Estimates from a network trained on simulations for known or invented materials (not calculations):

compound, space group, method, remark, result
monoclinic Mg2HgSe3, Cc, ML-r²SCAN, -, shear modulus G 16 GPa
amorphous Al51Y28Fe17Si4 oxide, -, ML-r2SCAN with HSE06's shift, a learned potential made the glass; this method failed a lab check, estimated Tauc gap energy ET 4.5 eV